ML estimates for known or invented materials:

According to ML-r2SCAN+rVV10, In5Hg5S3I5O2 in P2_1/c, no. 14 has a hole mass of 1.33 m_e. According to ML-r2SCAN+U, Ti6VO12 in P1, no. 1 has a hole mass of 11.3 m_e. At the ML-DFT (r2SCAN) level, Th3MoN6 in Cmc21 shows a hole mass of 2.20 m_e. According to ML-DFT (r2SCAN), BaBeNH in P3m1, no. 156 has a hole mass of 1.43 m_e. At the ML-r2SCAN+U level, TiV2F8 in C2/m, no. 12 shows a hole mass of 10.3 m_e. According to ML-DFT (r2SCAN), Tl3TeO3F3 in R3m has a hole mass of 4.1 m_e. According to ML-r2SCAN+rVV10, averaged at 300 K, CdBe2S3 in Fdd2, no. 43 has a mean hole mass of 0.94 mₑ. At the ML-HSE06 with spin-orbit coupling where it matters, averaged at 300 K, over all directions level, AgScSe2 in P-3m1 shows a mean hole mass in HSE06 of 0.38 mₑ. At the ML-HSE06 with spin-orbit coupling where it matters, averaged at 300 K, over all directions level, Bi2OS2 in P4/nmm, no. 129 (carriers: holes) shows a mean hole mass in HSE06 of 0.257 mₑ. At the ML-DFT (r2SCAN) level, BiB2O4F in P32 shows a hole mass of 5.2 m_e. At the ML-DFT (r2SCAN) level, Sc2Ta3Cu7Te4S8 in P-1, no. 2 shows a hole mass of 0.84 m_e. At the ML-DFT (r2SCAN) level, LiZnGaF6 in Fm-3m shows a hole mass of 2.95 m_e. At the ML-DFT (r2SCAN) level, SO3 in P6/mmm, no. 191 shows a hole mass of 2.41 m_e. At the ML-HSE06 with spin–orbit coupling level, AgBiS2 in R-3m, no. 166 shows a hole mass of 0.35 m_e. At the ML-r2SCAN+rVV10 level, Ba2BeAs2 in P-42_1m, no. 113 shows a hole mass of 0.52 m_e. At the ML-DFT (r2SCAN) level, Nb2VFeO8 in Cm, no. 8 shows a hole mass of 17.8 m_e.